A fitted model's guesses for known or invented materials (not simulated directly)

GdSn39AsTe7S32 [P1]
functional: ML-r2SCAN
Js: 0.048 T

SnP₂S₆ [R3, #146]
functional: ML-r²SCAN+rVV10
me* along c: 0.72 m0

MgTi₂Mn₃Ni₂O₁₂ [R-3, #148]
functional: ML-r²SCAN + spin-orbit coupling
r2SCAN-calculated gap including spin-orbit effects: 0.89 eV

Mg₂I₃Cl [C2/m, #12]
functional: ML-r²SCAN+rVV10
valence-band separation Ev1 − Ev2: 0.047 eV

CdCu₅SnB₃Se₃S₇ [P-1, #2]
functional: ML-r²SCAN+rVV10
predicted E_gap with SO coupling: 0.75 eV

Sr₁₅Se₃S₄O₈ [Fddd, #70]
functional: ML-r²SCAN+rVV10 and r²SCAN
m* (hole polaron): 2.72 m0

YBe₃N₃ (yttrium beryllium nitride) [P6₃/mmc, #194], oxygen dopant on a nitrogen site
functional: ML-HSE06
remark: further charges may be stable
Ec − ε(1+/0): 0.03 eV

intermetallic Al₁₆Cu₁₆PtAu₇ [C2/m, #12]
functional: ML-r2SCAN
imaginary part of the dielectric constant at a wavelength of 633 nm: 18.8

BaInKF₆ (barium indium potassium fluoride) [P312, #149]
functional: ML-r2SCAN
in-plane (ab) hole effective mass: 17.0 m0

TbInWO₆ (terbium indium tungsten oxide) [P4₂nm, #102]
functional: ML-r²SCAN shifted to the HSE06 gap
long-wavelength index of refraction: 2.13

Cd3Fe5Ga4Se16 [P1]
functional: ML-r2SCAN
maximum local moment m_max: 3.60 μ_B

Zr₂ZnCd₉Ag₆Pd₁₂ [P-1, #2]
functional: ML-r2SCAN
solar absorptance at zero transmittance: 36.0 %